largely disordered AuHf/a-Al₂O₃ interface, with 4.5 interfacial O atoms per nm² | ML-r²SCAN (remark: a learned potential made the glass; this method failed a lab check) | Φm,eff 3.88 eV